Neural-network predictions for real and hypothetical materials (not calculations)

* melt-quenched amorphous Ti–In–Te (36 at.% Ti, 5 at.% In and 59 at.% Te): ML-r2SCAN+rVV10 (remark: a learned potential made the glass) mean bond length ⟨d⟩ 2.743 angstrom
* amorphous B54Ni46 oxide: ML-r2SCAN+rVV10 (remark: a learned potential made the glass) mean bond length ⟨d⟩ 1.716 angstrom